Rough figures, taken from calculations and perturbed at random

At the approximate HSE06 level, an aluminum–oxygen defect pair (Al<sub>C</sub>–O<sub>C</sub>) in C (carbon) (space group Fd-3m) shows a pairing energy (Fermi level at the conduction band minimum, energy released on pairing) of 2.83 eV.
At the approximate HSE06 level, Y on La's site next to a vacancy of O in hexagonal La2O3 (space group P-3m1) shows a pairing energy (Fermi level in the middle of the gap, energy released on pairing) of 0.55 eV.
According to approximate r²SCAN, interstitial indium diffusion in orthorhombic disilicon dinitride oxide (space group Cmc2<sub>1</sub>) (charge state +1) has a migration barrier along [0 0 1] of 1.12 eV.
According to approximate HSE06, a carbon–gallium defect pair (C<sub>N</sub>–Ga<sub>i</sub>) in wurtzite gallium mononitride has a pairing energy (neutral defects, energy released on pairing) of 3.87 eV.
At the approximate HSE06 level, a carbon–magnesium defect pair (C<sub>O</sub>–Mg<sub>Hf</sub>) in monoclinic hafnium(IV) oxide (space group P2<sub>1</sub>/c) shows a charge-state transition level (+/0) referenced to the VBM of 3.44 eV.
According to approximate r²SCAN, interstitial chromium diffusion in 3C-carborundum (space group F-43m) (charge state +1, unpaired electrons: 5) has a barrier to long-range migration in three dimensions of 2.7 eV.
According to approximate HSE06, Mg on Sc's site next to a vacancy of Sc in cubic Sc2O3 (space group Ia-3) (remark: Mg_Sc–v_Sc(-4) may not be converged) has a charge-state transition level (-/4-) referenced to the VBM of 2.29 eV.
At the approximate r²SCAN level, interstitial antimony diffusion in rutile germanium(IV) oxide (space group P4<sub>2</sub>/mnm) (charge state +3) shows a barrier to long-range migration in three dimensions of 2.7 eV.
According to approximate HSE06, a lanthanum–hydrogen defect pair (La<sub>Zr</sub>–H<sub>i</sub>) in m-zirconium(IV) oxide has a charge-state transition level (0/2-) referenced to the VBM of 4.53 eV.
According to approximate HSE06, a lithium–sulfur defect pair (Li<sub>Zn</sub>–S<sub>O</sub>) in wurtzite zinc monoxide has a charge-state transition level (+/-) referenced to the VBM of 1.15 eV.
At the approximate HSE06 level, a silicon–titanium defect pair (Si<sub>Al</sub>–Ti<sub>Al</sub>) in alpha-aluminum(III) oxide (space group R-3c) shows a pairing energy (Fermi level at the valence band maximum, energy released on pairing) of -0.16 eV.
At the approximate HSE06 level, an iron–indium defect pair (Fe<sub>Ga</sub>–In<sub>Ga</sub>) in β-gallium sesquioxide shows a pairing energy (Fermi level at the host's own trapped hole's level, energy released on pairing) of 0.03 eV.
According to approximate HSE06, diffusion of the Al<sub>Ti</sub>-V<sub>Ti</sub> complex in anatase titanium(IV) oxide (space group I4<sub>1</sub>/amd) (charge state -5) (remark: The guest and the vacancy have formal charges of one sign, so they may repel, and be kept together only by the definition) has an E<sub>mig</sub> within the (1 0 -1) plane of 2.48 eV.
According to approximate HSE06, Si on Hf's site next to Si on Hf's site in HfSiO4 (space group I41/amd) has a charge-state transition level (2+/+) referenced to the VBM of 0.81 eV.
At the approximate HSE06 level, a fluorine–silicon defect pair (F<sub>O</sub>–Si<sub>In</sub>) in bixbyite diindium trioxide shows a pairing energy (Fermi level in the middle of the gap, energy released on pairing) of 0.44 eV.
According to approximate HSE06, C on O's site next to Mg on Hf's site in HfZrO4 (space group Pc) (an ordered alloy) has a pairing energy ((C<sub>O</sub>-Mg<sub>Hf</sub>)′′ formed from C<sub>O</sub><sup>×</sup> + Mg<sub>Hf</sub>′′, energy released on pairing) of 0.86 eV.